Machine-learning estimates, not calculations

At the estimated r2SCAN+rVV10 level, W(110) in contact with LiGaO$_2$(010) (remark: this method failed a lab check: a work of adhesion's change between two substrates) shows a work of separation of 2.25 J/m².
At the estimated r2SCAN+rVV10 level, tetragonal Pt$_3$Ge(101) with a cubic YB$_6$(111) overlayer shows a work of separation of 3.44 J/m².
At the estimated r2SCAN+rVV10 level, orthorhombic AlInN$_2$(110) [wurtzite (10-10)] with a fluorite ThO$_2$(111) overlayer shows a work of separation of 1.34 J/m².
According to estimated r2SCAN+rVV10, rhombohedral CaCN$_2$(01-12) with a tetragonal Pd$_4$Se(100) overlayer (remark: this method failed a lab check: work of separation) has a work of separation of 1.13 J/m².
According to estimated r2SCAN+rVV10, monoclinic ZnV$_2$O$_6$(001) with an orthorhombic Ni$_3$B(001) overlayer (remark: this method failed a lab check: work of separation) has a work of separation of 1.65 J/m².
According to estimated r2SCAN+rVV10, Pm-3m FeCo(110) on C2/m Ni3Sn4(001) has a work of separation of 3.07 J/m².
According to estimated r2SCAN+rVV10, rhombohedral InF$_3$(10-14) with an orthorhombic GeAsSe(001) overlayer has a work of separation of 0.37 J/m².
According to estimated r2SCAN+rVV10, hexagonal BN(0001) with a tetragonal BaNb$_7$O$_9$(001) overlayer (remark: this method failed a lab check: work of separation) has a work of separation of 0.57 J/m².
At the estimated r2SCAN+rVV10 level, Pt(111) on IrSi(011) (MnP structure) (remark: this method has passed no lab check, and failed one on pairs that react) shows a work of separation of 3.56 J/m².
At the estimated r2SCAN+rVV10 level, Fm-3m Pt(111) on C2/c Y2SiO5(11-1) (remark: this method failed a lab check: work of separation) shows a work of separation of 1.25 J/m².
At the estimated r2SCAN+rVV10 level, orthorhombic Bi$_2$SiO$_5$(110) with a cubic Nb$_3$Sn(100) overlayer (remark: this method failed a lab check: work of separation) shows a work of separation of 2.46 J/m².
According to estimated r2SCAN+rVV10, P-AuBr(001) with a fcc Cu(100) overlayer (remark: this method failed a lab check: work of separation) has a work of separation of 0.64 J/m².
At the estimated r2SCAN+rVV10 level, tetragonal BaNb$_7$O$_9$(001) with a cubic LaPb$_3$(110) overlayer shows a work of separation of 1.36 J/m².
According to estimated r2SCAN+rVV10, orthorhombic FeSe$_2$(101) with a fcc Al(110) overlayer (remark: this method failed a lab check: work of separation) has a work of separation of 1.32 J/m².
According to estimated r2SCAN+rVV10, BaSnF6 (11-20) covered by Mg2Sn (111) has a work of separation of 0.66 J/m².
At the estimated r2SCAN+rVV10 level, B2 ErMg(110) with an A15 Nb$_3$Te(110) overlayer shows a work of separation of 3.08 J/m².